At the ML-HSE06 level, BaO16V6 (Amm2, No. 38) shows an optical permittivity ε_opt of 4.30.

According to ML-r2SCAN, CdNRaS2Sm (Cmcm, No. 63) has an electronic part of the relative permittivity at the r²SCAN level of 5.96.

According to ML-HSE06, FeGaO6Rh2 (R3m, No. 160) has an optical permittivity ε_opt of 6.15.

At the ML-r²SCAN+rVV10 and PBEsol+U level, BiCs2RbTe3 (P213, No. 198) shows an optical permittivity ε_opt of 5.33.